Surrogate-model predictions

According to surrogate r²SCAN+rVV10, YGe (010) [Cmcm] on Ta₂C (101̄0) [P3̄m1] has a work of separation of 3.7 J m-2. At the surrogate r²SCAN+rVV10 level, MoP (101̄0) [P6̄m2] on WB (001) [I4₁/amd] shows a work of separation of 2.91 J m-2. According to surrogate r²SCAN+rVV10, I4/mmm SrO2(001) on P63mc CuI(10-10) has a work of separation of 0.26 J m-2. At the surrogate r²SCAN+rVV10 level, NdCd (100) [Pm3̄m] on NiWO₄ (120) [P2/c] (remark: this method failed a lab check: work of separation) shows a work of separation of 3.27 J m-2. At the surrogate r²SCAN+rVV10 level, AgCuS (010) [Cmcm] on BaTiO₃ (100) [P4mm] shows a work of separation of 0.51 J m-2. According to surrogate r²SCAN+rVV10, P4/mmm BaNb7O9(001) on Imm2 SrSi6N8(100) (remark: this method failed a lab check: work of separation) has a work of separation of 1.07 J m-2. At the surrogate r²SCAN+rVV10 level, a Sr (111)/SrF₂ (110) (fluorite type) stack (remark: this method failed a lab check: a work of adhesion's change between two substrates) shows a work of separation of 0.52 J m-2. According to surrogate r²SCAN+rVV10, NbN (101̄0) [P6̄m2] on CuAlO₂ (011̄2) [R3̄m] (remark: this method failed a lab check: work of separation) has a work of separation of 1.96 J m-2. According to surrogate r²SCAN+rVV10, Hf₃Te₂ (001) [I4/mmm] on La₂Hf₂O₇ (110) [Fd3̄m] (remark: this method failed a lab check: work of separation) has a work of separation of 0.33 J m-2. According to surrogate r²SCAN+rVV10, SrTl (100) [Pm3̄m] on ZnAl₂Se₄ (100) [I4̄] (remark: this method failed a lab check: work of separation) has a work of separation of 1.27 J m-2. At the surrogate r²SCAN+rVV10 level, Pnma PtGe(101) on P-6m2 MoC(11-20) shows a work of separation of 3.11 J m-2. According to surrogate r²SCAN+rVV10, La₄Ti₃O₁₂ (0001) [R3̄] on Ba₅Ta₄O₁₅ (0001) [P3̄m1] has a work of separation of 1.61 J m-2. At the surrogate r²SCAN+rVV10 level, RbGeI₃ (110) [Pm3̄m] on LaYO₃ (001) [Pnma] shows a work of separation of 0.43 J m-2. According to surrogate r²SCAN+rVV10, Ir (110) [Fm3̄m] on W (111) [Im3̄m] has a work of separation of 6.93 J m-2. According to surrogate r²SCAN+rVV10, Pb (111) [Fm3̄m] on Co₂Si (100) [Pnma] has a work of separation of 2.62 J m-2. According to surrogate r²SCAN+rVV10, Cu₂HgSiTe₄ (001) [I4̄2m] on InP (100) [F4̄3m] has a work of separation of 1.36 J m-2. According to surrogate r²SCAN+rVV10, Fe (110) [Im3̄m] on Rb₂SnCl₆ (110) [Fm3̄m] (remark: this method failed a lab check: work of separation) has a work of separation of 0.97 J m-2. At the surrogate r²SCAN+rVV10 level, SrH₂ (011) [Pnma] on GaPO₄ (0001) [P3₁21] shows a work of separation of 1.9 J m-2. According to surrogate r²SCAN+rVV10, Pm-3m HfRu(111) on Fm-3m AgCl(100) (remark: this method failed a lab check: work of separation) has a work of separation of 2.34 J m-2. At the surrogate r²SCAN+rVV10 level, MoSe₂ (0001) [P6₃/mmc] on AlSb (111)A [F4̄3m] shows a work of separation of 0.26 J m-2. According to surrogate r²SCAN+rVV10, Pd₄Se (001) [P4̄2₁c] on Sb (0001) [R3̄m] has a work of separation of 2.23 J m-2. At the surrogate r²SCAN+rVV10 level, MgAg (100) [Pm3̄m] on Ba₂PCl (101̄4) [R3̄m] (remark: this method failed a lab check: work of separation) shows a work of separation of 0.88 J m-2. At the surrogate r²SCAN+rVV10 level, Pm-3m HoHg(110) on P21212 Pd7Se4(100) shows a work of separation of 2.97 J m-2. According to surrogate r²SCAN+rVV10, CoGe₂ (111) [Cmce] on CuSe₂ (001) [Pnnm] has a work of separation of 1.43 J m-2.